1. Sn8S [No. 136]: ML-r2SCAN, quasi-harmonic to first order mean linear thermal expansion at 300 K by r2SCAN 11.8 10⁻⁶/K